Surrogate-model predictions

[ML-estimated r²SCAN+rVV10] fcc Rh (111) on a hexagonal MoSe2 (0001) substrate (remark: this method failed a lab check: work of separation): ideal work of separation = 1.46 J/m2
[ML-estimated r²SCAN+rVV10] fluorite-type NiSi2 (110) on a tetragonal BiOF (001) substrate (remark: this method failed a lab check: work of separation): ideal work of separation = 0.39 J/m2